Crystal  Space group  Functional  Remark  Result
strontium yttrium indium telluride (Sr2YInTe5)  Cmc2_1, #36  ML-r2SCAN and r2SCAN+rVV10  -  static dielectric constant κ 15.7
amorphous Zr–Si–Ta–O (30.85 at.% Zr, 1.33 at.% Si, 1 at.% Ta and 66.83 at.% O)  -  ML-r2SCAN+rVV10  a learned potential made the glass  dens. 5.50 g/cm^3
Er5C2Br9  P21/c  ML-r2SCAN+rVV10  -  electron band mass 6.2 m₀
zircon-type ZrSiO4(110) covered by orthorhombic AlGaN2(100) [wurtzite (11-20)]  -  ML-r2SCAN+rVV10 with HSE06 band edges  -  valence band step from ZrSiO4 to AlGaN2 2.38 eV
hexagonal YB2(11-20)/monoclinic La2Si2O7(001) interface  -  ML-r2SCAN+rVV10 with HSE06 band edges  this method failed a lab check  electron Schottky barrier 2.50 eV
ML GeSe contacted by Co(10-10)  -  ML-r2SCAN+rVV10 with HSE06 band edges  this method failed a lab check  electron Schottky barrier 0.82 eV
β-Al1.25In0.5Ga0.25O3/β-Al0.75In0.25GaO3 on β-Ga2O3(010)  -  an ML model of a dielectric-dependent hybrid + spin-orbit coupling  this method failed a lab check  conduction band step from β-Al1.25In0.5Ga0.25O3 to β-Al0.75In0.25GaO3 0.12 eV
junction between β-Al0.25In0.25Ga1.5O3 and β-Al1.5In0.25Ga0.25O3, (010) orientation, at the in-plane lattice constant of β-In0.25Ga1.75O3  -  an ML model of a dielectric-dependent hybrid + spin-orbit coupling  this method failed a lab check  valence band step from β-Al1.5In0.25Ga0.25O3 to β-Al0.25In0.25Ga1.5O3 0.21 eV